Estimated by a model fitted to DFT

Within estimated r2SCAN+rVV10, the hexagonal LiPd(0001)/cubic zirconia(110) interface (remark: this method failed a lab check: work of separation) is found to have a work of separation of 1.48 J/m². Within estimated r2SCAN+rVV10, Fm-3m Al(111) on Pm-3m SrHg(100) is found to have a work of separation of 1.49 J/m².